Machine-learning estimates (not calculations)

an ML model of a dielectric-dependent hybrid + SOC run on interface of Ba₀.₅Sr₀.₅ZrO₃ with Ba₀.₅Sr₀.₅Ti₀.₂₅Ge₀.₇₅O₃ on a (001) GdScO₃ substrate (remark: this method failed a lab check) finished: electron barrier from the first layer into the second = -1.40 eV
ML-r2SCAN+rVV10 with HSE06 band edges run on Ca₃MgSnTe₅ (#160), Teᵢ center (remark: further charges may be stable) finished: transition level above valence band (+1/0) = 0.09 eV